Formula; Symmetry; Functional; Bare plasma frequency ωpl [eV]
Sc₄Ag₃In₂; C2/m; ML-r²SCAN; 2.7